Surrogate-model predictions

compound & functional & remark & result \\
\hline
IrSi (011)/Ni (001) interface & surrogate r2SCAN+rVV10 & this method has passed no lab check, and failed one on pairs that react & interfacial cleavage energy 3.8 J/m^2 \\
P63/mmc Cd(0001) on P4bm Ba2TiSi2O8(100) & surrogate r2SCAN+rVV10 & this method failed a lab check: work of separation & work of separation (WoS) 0.5 J/m^2 \\
Pm-3m AuZn(100) on P6422 TaSi2(0001) & surrogate r2SCAN+rVV10 & - & work of separation (WoS) 2.7 J/m^2 \\
Ag (100) [Fm$\bar{3}$m] on Ni$_{2}$Si (001) [Pnma] & surrogate r2SCAN+rVV10 & - & work of separation (WoS) 2.4 J/m^2 \\